Predictions of a model fitted to DFT for real and hypothetical materials:

| crystal | space group | method | result |
|---|---|---|---|
| YPd4Ti3 | R32 | ML-r²SCAN | ε_2^inter(1.25 eV) 33.3 |
| beryllium cobalt rhodium oxide BeCoRhO4 | P4_122 | ML-r²SCANh, of the electrons alone, at long wavelengths | n 2.42 |